Task: estimate the ML-r²SCAN result for a dilute V solute in Ca (P63/mmc).
Answer: solution energy relative to the elemental solute 1.29 eV

Task: estimate the ML-r2SCAN+rVV10 result for TiAl(101) on Ni2Si(210) (Co2Si structure) (remark: this method failed a lab check).
Answer: work of separation W<sub>sep</sub> 3.83 J m-2